# Surrogate-model predictions for materials that may not exist (not simulated directly)

We ran ML-r2SCAN+rVV10 with HSE06 band edges on Cmcm SrSn(010) on C2/m HgCdO2(11-1) (remark: this method failed a lab check) and found that its electron barrier is -0.20 eV.
When the (11-23) surface of TlY4N3 (thallium yttrium nitride) (space group P63/mmc) is calculated with ML-RPBE, the adsorption energy of N by RPBE is -0.95 eV.